Machine-learning estimates, not calculations

compound & theory & ideal work of separation (W_sep) [J/m^2] \\
\hline
cubic YZn(100)/hexagonal Ta₃AlC₂(0001) & estimated r2SCAN+rVV10 & 3.67 \\